Rough figures, taken from calculations and perturbed at random.

The short answer is that the approximate r²SCAN per-defect segregation energy for Mo Σ3(111) GB + V_Mo (loose site, 2× cell) is -2.1 eV.
We report the approximate HSE06 E$_c$ − ε(0/1-) for the Be–Mg complex (Be$_\text{B}$–Mg$_\text{B}$) in boron nitride (F$\bar{4}$3m, cubic) as 5.5 eV.
The binding energy for neutral pair from neutral constituents (positive = bound) that approximate HSE06 assigns to Al on Ga's site next to Ca on Ga's site in wurtzite GaN (P63mc) is about -0.2 eV.
Applied to Cu migration by the vacancy mechanism in Ti (P63/mmc, hcp, on Ti's site, paired with a vacancy of Ti), approximate r²SCAN gives the vacancy formation energy as about 2.71 eV.
In approximate PBE0, the ε(2+/1+) − E$_v$ associated with the Si–vacancy complex (Si$_\text{In}$–V$_\text{In}$) in cubic indium oxide (remark: the host may rearrange around Si_In–v_In(+2); the host may rearrange around Si_In–v_In(+1)) is about 1.6 eV.
Question: For C on Si's site next to S on O's site in alpha-quartz SiO2 (P3221) (remark: C_Si–S_O can rearrange into a lower defect), what is the ε(1+/0) − E$_v$ in approximate PBE0? Answer: about 2.9 eV.
If approximate HSE06 is used for the Al–C complex (Al$_\text{Hf}$–C$_\text{O}$) in ordered Hf$_{0.5}$Zr$_{0.5}$O$_2$ (Pc, monoclinic, an ordered alloy), the resulting E$_c$ − ε(3+/0) is about 2.37 eV.
The entry for the Be–F complex (Be$_\text{Ga}$–F$_\text{i}$) in gallium nitride (remark: Be_Ga–F_i(+1) can rearrange into a lower defect; Be_Ga–F_i can rearrange into a lower defect) records the approximate HSE06 donor ionization energy (1+/0) as 2.66 eV.
If you need the E$_v$(Si$_{0.40625}$Ge$_{0.59375}$) - E$_v$(Si$_{0.65625}$Ge$_{0.34375}$) for the Si$_{0.40625}$Ge$_{0.59375}$–Si$_{0.65625}$Ge$_{0.34375}$ heterointerface grown on Si$_{0.75}$Ge$_{0.25}$(001), approximate HSE06+SOC gives 0.3 eV.
The short answer is that the approximate r²SCAN with HSE06 band edges E$_F$ − E$_v$ at the interface for WNi$_4$ on GaP(100) (remark: this method failed its lab check) is 1.51 eV.
The entry for Bi in place of As or P at the interface of In0.5Ga0.5P on GaAs(001) (1.56×10¹⁴ per cm²) records the approximate r²SCAN E$_{rel}$ (As site, GaAs interior, main interface site = 0) as -0.04 eV.
